* ZnO(10$\bar{1}$0)–Ni$_2$Ga$_3$ interface: ML-r2SCAN with HSE06 band edges (remark: this method failed a lab check) n-type Schottky barrier 0.02 eV
* (CaO)$_{0.511}$(SiO$_2$)$_{0.426}$(La$_2$O$_3$)$_{0.064}$ glass: ML-r2SCAN+rVV10 (remark: a learned potential made the glass) ρ 3.38 g/cm^3
* YLa$_3$O (110) (No. 62): ML-DFT (r2SCAN) workfunction 2.84 eV
* SrNdCuS3 (Pnma): ML-r2SCAN+rVV10 electron band mass 0.68 m_0
* I4/mcm Nb$_5$Si$_3$(100) with a Pnma SnS(100) overlayer: ML-r2SCAN+rVV10 (remark: this method failed a lab check) work per unit area to separate the interface into two free surfaces 2.31 J/m^2
* MnV2SbO8 (Cmmm): ML-r2SCAN+U and HSE06 electronic part of the relative permittivity (ε$_{el}$) 5.91
* MoUSe$_6$ (No. 1): ML-r2SCAN+U ε$_s$ 13.6
* Sc5BiP6 (C2/m): ML-hybrid DFT (HSE06) predicted VBM–CBM gap 0.00 eV